Surrogate-model predictions

Task: estimate the ML-predicted r2SCAN+rVV10 result for PtSn(101̄0) on top of ScRh₃(100).
Answer: work of separation 3.02 J/m²

Task: estimate the ML-predicted r2SCAN+rVV10 result for VNi₃(112) on top of PtSi(101).
Answer: work of separation 3.87 J/m²

Task: estimate the ML-predicted r2SCAN+rVV10 result for Immm LiC(101) on P-31m Li2ZrF6(10-11).
Answer: work of separation 0.29 J/m²

Task: estimate the ML-predicted r2SCAN+rVV10 result for Hf₂Te(100) on top of YCuS₂(100) (remark: this method failed a lab check: work of separation).
Answer: work of separation 0.91 J/m²

Q: What does ML-predicted r2SCAN+rVV10 give for Fm-3m Pd(100) on Cmcm LaRh(111)?
A: The work of separation is 3.5 J/m².

Task: estimate the ML-predicted r2SCAN+rVV10 result for Li₂Te(110) on top of CaPtF₆(011̄2).
Answer: work of separation 0.74 J/m²

Q: What does ML-predicted r2SCAN+rVV10 give for NdAlO₃(0001) on top of TiO₂(101) (P4₂/mnm)?
A: The work of separation is 1.97 J/m².

Q: What does ML-predicted r2SCAN+rVV10 give for Ru₄Si₃(001) on top of cubic PbTiO₃(100) (remark: this method failed a lab check: work of separation)?
A: The work of separation is 1.76 J/m².

Q: What does ML-predicted r2SCAN+rVV10 give for ZrSiO₄(100) on top of Ba₂ZrO₄(110)?
A: The work of separation is 1.77 J/m².

Q: What does ML-predicted r2SCAN+rVV10 give for MoC(112̄0) on top of Re(101̄1)?
A: The work of separation is 6.19 J/m².

Q: What does ML-predicted r2SCAN+rVV10 give for PrB₆(111) on top of Ni₃B(010)?
A: The work of separation is 3.58 J/m².

Q: What does ML-predicted r2SCAN+rVV10 give for TbMg(100) on top of RhSi(100)?
A: The work of separation is 3.17 J/m².

Q: What does ML-predicted r2SCAN+rVV10 give for CuAu(101) on top of NaBr(100) (remark: this method failed a lab check: work of separation)?
A: The work of separation is 0.47 J/m².

Q: What does ML-predicted r2SCAN+rVV10 give for V₅Si₃(101) on top of YbPd(110)?
A: The work of separation is 2.79 J/m².

Q: What does ML-predicted r2SCAN+rVV10 give for Pm-3m MgAg(110) on Fm-3m Na2Te(110) (remark: this method failed a lab check: work of separation)?
A: The work of separation is 0.57 J/m².

Q: What does ML-predicted r2SCAN+rVV10 give for Ir(111) on In2O3(11−20) (corundum structure) (remark: this method failed a lab check: a work of adhesion's change between two substrates)?
A: The work of separation is 1.69 J/m².